However they are worded, all statements below give machine-learned estimates of the named method's results, not calculations or measurements. Some random noise has been added.

Estimated complex binding energy for neutral pair from neutral constituents (energy released on pairing) for a carbon–carbon defect pair (C_{i}–C_{O}) in quartz-type GeO2 (ML-predicted HSE06): about 4.08 eV.
The value we adopt for the ML-predicted HSE06 pairing energy (positive if bound) for neutral defects of Fe on Y's site next to interstitial Pt in cubic Y2O3 (Ia-3) is 2.13 eV.
Note that the ML-predicted HSE06 pair binding energy (neutral pair from neutral constituents, > 0 is attractive) for an interstitial Au atom adjacent to an interstitial H atom in C-type Y<sub>2</sub>O<sub>3</sub> is 2.81 eV.
In ML-predicted HSE06, the binding energy of the complex for neutral defects (energy released on pairing) associated with the Mn-Au pair (Mn_Ti–Au_Ti) in anatase (TiO2) is 0.9 eV.
The ML-predicted HSE06 prediction for the E$_{bind}$ (> 0 is attractive) for neutral defects of the ($\mathrm{O_{As}}$–$\mathrm{Hf_{Ga}}$) defect complex in zinc-blende gallium arsenide is 1.4 eV.
[ML-predicted HSE06] The association energy for neutral defects (positive if bound) for the complex formed by titanium at the tin position and interstitial silver (Ti_Sn–Agᵢ) in tetragonal SnO is 0.78 eV.
ML-predicted HSE06 complex binding energy (neutral defects, isolated defects minus complex) for a defect pair of a vacant Si site and a Cu atom occupying a Si lattice site in zinc-blende silicon carbide: 0.4 eV.
For a system consisting of a pair made of C on the Sb site and N on the Sb site (C_Sb–N_Sb) in GaSb, the ML-predicted HSE06 binding energy (positive if they attract) (between neutral defects) is -0.1 eV.
The ML-predicted HSE06 value of the binding energy (positive if they attract) (between neutral defects) for a sulfur–magnesium defect pair (S_i–Mg_Ga) in zinc-blende GaP (F-43m) is about 0.80 eV.
With the ML-predicted HSE06 functional, the association energy (neutral defects, energy released on pairing) for an As–Ru defect pair (As_O–Ru_i) in cuprite (copper(I) oxide) works out to 2.26 eV.
